Estimated by a model fitted to DFT

According to ML-r2SCAN+rVV10, Fm-3m Al(100) on Fm-3m RbBr(100) (remark: this method failed a lab check: work of separation) has a work of separation of 0.24 J/m².
At the ML-r2SCAN+rVV10 level, monoclinic HgCdO2(100) covered by hexagonal CdS(11-20) shows a work of separation of 0.56 J/m².
According to ML-r2SCAN+rVV10, rhombohedral NaInS2(10-14) covered by hexagonal Ru(10-10) (remark: this method failed a lab check: work of separation) has a work of separation of 1.91 J/m².
At the ML-r2SCAN+rVV10 level, tetragonal Hf5Te4(110) covered by kagome CoSn(20-21) shows a work of separation of 1.31 J/m².
At the ML-r2SCAN+rVV10 level, P4/mmm TiAl(110) on P21/c La2Si2O7(001) (remark: this method failed a lab check: work of separation) shows a work of separation of 1.32 J/m².
At the ML-r2SCAN+rVV10 level, α-Pt2Si(112) covered by monoclinic Ir4Si5(100) shows a work of separation of 2.6 J/m².
According to ML-r2SCAN+rVV10, orthorhombic BaCu2Se2(001) covered by hcp Os(10-11) (remark: this method failed a lab check: work of separation) has a work of separation of 3.06 J/m².
According to ML-r2SCAN+rVV10, tetragonal FePt(001) covered by fcc Pt(100) has a work of separation of 6.58 J/m².
At the ML-r2SCAN+rVV10 level, Pm-3n Mo3Ge(111) on Pnma PdGe(011) shows a work of separation of 3.57 J/m².
At the ML-r2SCAN+rVV10 level, perovskite GdScO3(001) covered by cubic PtSn2(110) (remark: this method failed a lab check: work of separation) shows a work of separation of 0.91 J/m².
At the ML-r2SCAN+rVV10 level, I4/mcm CoSn2(110) on Fmmm Cs2P3(111) (remark: this method failed a lab check: work of separation) shows a work of separation of 0.46 J/m².
According to ML-r2SCAN+rVV10, cubic CsBr(110) covered by tetragonal Nb4O5(100) (remark: this method failed a lab check: work of separation) has a work of separation of 0.76 J/m².
At the ML-r2SCAN+rVV10 level, cubic SrF2(110) covered by hexagonal WC(10-10) (remark: this method failed a lab check: work of separation) shows a work of separation of 0.5 J/m².
According to ML-r2SCAN+rVV10, orthorhombic BaGeO3(001) covered by cubic YSb(100) (remark: this method failed a lab check: work of separation) has a work of separation of 1 J/m².
According to ML-r2SCAN+rVV10, tetragonal Nb3Si2(110) covered by cubic LaPb3(110) has a work of separation of 2.61 J/m².
At the ML-r2SCAN+rVV10 level, tetragonal MnF2(101) covered by hexagonal Hf3Al3C5(0001) (remark: this method failed a lab check: work of separation) shows a work of separation of 2.32 J/m².
According to ML-r2SCAN+rVV10, orthorhombic BaCl2(001) covered by cubic ZrMo2(111) (remark: this method failed a lab check: work of separation) has a work of separation of 0.9 J/m².
At the ML-r2SCAN+rVV10 level, Ba(110) on B-ended YB2(0001) (aluminium diboride structure) (remark: this method has passed no lab check, and failed one on pairs that react) shows a work of separation of 3.22 J/m².
At the ML-r2SCAN+rVV10 level, perovskite YScO3(001) covered by cubic SiGe(110) shows a work of separation of 1.95 J/m².
At the ML-r2SCAN+rVV10 level, NaTl-type LiGa(110) covered by CrB-type TaB(111) shows a work of separation of 2.51 J/m².
At the ML-r2SCAN+rVV10 level, Pm-3m Cu3Au(100) on I4/mcm Cr5B3(001) shows a work of separation of 4.54 J/m².
According to ML-r2SCAN+rVV10, hexagonal NbN(10-11) covered by L12 CuAu3(100) has a work of separation of 3.33 J/m².
According to ML-r2SCAN+rVV10, B2 YAg(110) covered by monoclinic Ni3Sn4(001) has a work of separation of 2.37 J/m².
At the ML-r2SCAN+rVV10 level, cubic Co2MnSi(110) covered by tetragonal TaTe4(110) shows a work of separation of 1.58 J/m².
At the ML-r2SCAN+rVV10 level, Cmcm ZrSi2(001) on P63/m PrBr3(10-11) (remark: this method failed a lab check: work of separation) shows a work of separation of 0.5 J/m².
At the ML-r2SCAN+rVV10 level, hexagonal TaB2(0001) covered by cubic CoSi(111) shows a work of separation of 5.13 J/m².
According to ML-r2SCAN+rVV10, R-3m Bi4Se3(0001) on Fm-3m Cu(100) has a work of separation of 1.17 J/m².
At the ML-r2SCAN+rVV10 level, rock-salt TbAs(100) covered by tetragonal Fe2B(001) shows a work of separation of 2.55 J/m².
According to ML-r2SCAN+rVV10, CsCl-type HoHg(110) covered by hexagonal LaGa2(10-11) has a work of separation of 1.97 J/m².
According to ML-r2SCAN+rVV10, tetragonal MoO2(001) covered by tetragonal Ta4N5(001) has a work of separation of 2.99 J/m².
According to ML-r2SCAN+rVV10, tetragonal WSi2(110) covered by bcc Cs(110) has a work of separation of 1.09 J/m².
According to ML-r2SCAN+rVV10, Fm-3m CoSi2(111) on R-3c Zr3O(0001) has a work of separation of 4.12 J/m².